Every entry in this file is a machine-learned estimate of what the listed functional would return, not a calculated or measured result. Some random noise has been added.

System: interstitial F at the plane of contact between TaNi2Ga and Si(110) (remark: an idealized interface); functional: estimated r2SCAN; interfacial segregation energy (energy at the preferred interface site, taking the semiconductor interior as zero): -0.9 eV.
With estimated r2SCAN, the dopant segregation energy for a substitutional Mg atom in the interfacial region of Pt3Si/SiGe(001) (remark: an idealized interface) is -2.1 eV.
Here the interface segregation energy for the Hf interstitial sitting between the NiGe film and the Si(110) surface (remark: an idealized interface) is given by estimated r2SCAN as -2.5 eV.
Our estimated r2SCAN estimate of the segregation energy (minimum dopant energy over interface sites minus its energy within the semiconductor) for interstitial Na at the buried interface of NbGe2-covered Si(111) (remark: an idealized interface) is -1.3 eV.
Checked the estimated r2SCAN dopant segregation energy for interstitial Zn at the interface of ScGe on Si(110) (remark: an idealized interface) and got about -2.8 eV.
Entry for the Al-on-Si substitution located at the Si3Ge(001)/amorphous HfO2 boundary (remark: an idealized interface; a learned potential made the glass): estimated r2SCAN bulk-to-interface segregation energy = -1.2 eV.
Method: estimated r2SCAN; property: segregation energy per atom (most stable interface position minus a position inside the semiconductor); structure: interstitial Mn at the interface of Ge(001) with an overlayer of amorphous SiO2 (remark: an idealized interface; a learned potential made the glass); value: about -0.8 eV.
The estimated r2SCAN prediction for the dopant segregation energy (positive if the dopant prefers the semiconductor interior to every interface site) of substitutional Te on the Si site at an interface site in the NbAu2 (relaxed from COD 1510446)/Si(001) stack (remark: an idealized interface) is -1.5 eV.
Estimated r2SCAN | one Hf atom in an interstitial position where YS meets Si(111) (remark: an idealized interface) | best-site segregation energy | -2.5 eV
For Co at an interstitial site at the junction of Cr (bcc) and SiGe(110) (remark: an idealized interface), estimated r2SCAN gives the best-site segregation energy as -2.5 eV.
